Estimated by a model fitted to DFT

Compound & Space group & Case & Functional & Migration barrier [eV] \\
\hline
CSi & P6$_3$mc, #186 & N$_{\mathrm{i}}$ diffusion, 4H, 2- charge state & ML-predicted HSE & 2.34 \\